A fitted model's guesses for known or invented materials (not simulated directly).

Formula  Symmetry  Theory  Threshold energy for direct absorption of 1 per micrometer [eV]
NaNdTe2  R-3m, no. 166  ML-r2SCAN+rVV10 shifted to the HSE06 gap  2.7
Li3CuO2F2  C2/m  ML-r2SCAN+rVV10 shifted to the HSE06 gap  3.2
Ni4O7F5  P1  ML-r2SCAN+U shifted to the HSE06 gap  1.6
thallium(I) metaborate (TlBO2)  R-3c, no. 167  ML-r2SCAN shifted to the HSE06 gap  4.0
Sc3ZnPbI9Br4  P2/c, no. 13  ML-r2SCAN+rVV10 shifted to the HSE06 gap  3.1
Ga2CuO4  P21/c, no. 14  ML-r2SCAN+U shifted to the HSE06 gap  3.8
K3NaIrO4  C2/c, no. 15  ML-r2SCAN shifted to the HSE06 gap  2.6
Na2MgZrS4  P2/m, no. 10  ML-r2SCAN shifted to the HSE06 gap  2.2
Co3O3(PO4)  R3m  ML-r2SCAN+U shifted to the HSE06 gap  2.9
GaInP2S8  P222, no. 16  ML-r2SCAN+rVV10 shifted to the HSE06 gap  3.7
KCsPbF6  P-31c, no. 163  ML-r2SCAN shifted to the HSE06 gap  6.1
ZnMnP2O7  Pm, no. 6  ML-r2SCAN+U shifted to the HSE06 gap  6.0
ZnAu2F8  P21/c, no. 14  ML-r2SCAN shifted to the HSE06 gap  4.2
KNbCrO6  Immm  ML-r2SCAN shifted to the HSE06 gap  3.1
CdMnO3  P-1  ML-r2SCAN+U shifted to the HSE06 gap  3.2
C20H14ClN  P-1, no. 2  ML-r2SCAN+rVV10 shifted to the HSE06 gap  3.5